Properties predicted by machine learning for possibly hypothetical materials:

PrCrGe3 [P6_3/mmc, hexagonal] / ML-r2SCAN / shear modulus: 54 GPa
Sn3Sb2TeAs6 [F222, orthorhombic] / ML-r²SCAN+rVV10 / shear modulus: 22.7 GPa
KLi2AsSe4 [I-42m, tetragonal] / ML-r²SCAN+rVV10 / shear modulus: 11.9 GPa
TiRuAl [Cmcm] / ML-r2SCAN / shear modulus: 90 GPa
LiSr4Ga3N6 [Im-3m] / ML-PBEsol / shear modulus: 58 GPa
ordered K0.5Rb0.5TcF8 [P4/nmm, tetragonal] / ML-r²SCAN+rVV10 / shear modulus: 7.7 GPa
MgTaAu2 [P4/mmm, tetragonal] / ML-r2SCAN / shear modulus: 51 GPa
U5Pa5Pb5Se12S18 [C2/c] / ML-r²SCAN+rVV10 / shear modulus: 20.6 GPa